BiAsO$_3$ (#7) / ML-r2SCAN, quasi-harmonic to first order / average linear CTE at room temperature (r2SCAN): 12.8 ppm/K
Mg$_6$In$_{12}$Ga (#148) / ML-r2SCAN, quasi-harmonic to first order / average linear CTE at room temperature (r2SCAN): 20.8 ppm/K
Cs$_2$HgTe$_2$ (#132) / ML-r2SCAN+rVV10, quasi-harmonic to first order / average linear CTE at room temperature (r2SCAN): 27.0 ppm/K
Ba6La8IrN7 (R32) / ML-r2SCAN / direction-averaged coefficient of linear thermal expansion (CLTE) at room temperature: 11.1 ppm/K
ZrTm6S8 (Fm-3m) / ML-r2SCAN, quasi-harmonic to first order / average linear CTE at room temperature (r2SCAN): 10.5 ppm/K
CHAgO2 (Pccn) / ML-r2SCAN, quasi-harmonic to first order / average linear CTE at room temperature (r2SCAN): 19.9 ppm/K
Cs$_2$PoSb$_6$Ru$_3$ (#205) / ML-r2SCAN, quasi-harmonic to first order / average linear CTE at room temperature (r2SCAN): 11.0 ppm/K
Mg$_9$Zn$_3$Sn$_2$O$_{16}$ (#115) / ML-r2SCAN / direction-averaged coefficient of linear thermal expansion (CLTE) at room temperature: 8.4 ppm/K
Ge$_4$TeSe$_3$ (#1) / ML-r2SCAN+rVV10 / direction-averaged coefficient of linear thermal expansion (CLTE) at room temperature: 11.8 ppm/K
nickel cobaltite (#227) / ML-r2SCAN, quasi-harmonic to first order / average linear CTE at room temperature (r2SCAN): 5.1 ppm/K
Ti$_6$Ga$_6$Te$_5$Pd$_5$ (#164) / ML-r2SCAN, quasi-harmonic to first order / average linear CTE at room temperature (r2SCAN): 11.8 ppm/K
Be2GeSiN4 (I-42m) / ML-r2SCAN / direction-averaged coefficient of linear thermal expansion (CLTE) at room temperature: 3.6 ppm/K
BaSrIn2Se5 (Pca21) / ML-r2SCAN, quasi-harmonic to first order / average linear CTE at room temperature (r2SCAN): 15.2 ppm/K
PdZn$_2$ (#180) / ML-r2SCAN, quasi-harmonic to first order / average linear CTE at room temperature (r2SCAN): 16.6 ppm/K
BaIrIn$_2$ (#21) / ML-r2SCAN / direction-averaged coefficient of linear thermal expansion (CLTE) at room temperature: 13.7 ppm/K
ScTiSi2 (Amm2) / ML-r2SCAN, quasi-harmonic to first order / average linear CTE at room temperature (r2SCAN): 8.9 ppm/K
GdY$_2$Ni$_3$Ge$_3$P$_2$ (#62) / ML-r2SCAN, quasi-harmonic to first order / average linear CTE at room temperature (r2SCAN): 11.2 ppm/K
Zr$_2$In$_{10}$Bi$_3$Te$_{10}$ (#191) / ML-r2SCAN, quasi-harmonic to first order / average linear CTE at room temperature (r2SCAN): 14.7 ppm/K
PbPuF$_6$ (#166) / ML-r2SCAN+U / direction-averaged coefficient of linear thermal expansion (CLTE) at room temperature: 15.9 ppm/K
V$_{15}$Cu$_3$Ni$_2$O$_{36}$ (#8) / ML-r2SCAN / direction-averaged coefficient of linear thermal expansion (CLTE) at room temperature: 7.0 ppm/K
GdW$_2$ (#141) / ML-r2SCAN / direction-averaged coefficient of linear thermal expansion (CLTE) at room temperature: 5.9 ppm/K
Fe$_5$Ni$_{24}$ (#217) / ML-r2SCAN, quasi-harmonic to first order / average linear CTE at room temperature (r2SCAN): 11.1 ppm/K
InSc$_7$Sb$_8$ (#216) / ML-r2SCAN+rVV10 / direction-averaged coefficient of linear thermal expansion (CLTE) at room temperature: 6.9 ppm/K
Ca3MoO6 (R-3) / ML-r2SCAN, quasi-harmonic to first order / average linear CTE at room temperature (r2SCAN): 8.4 ppm/K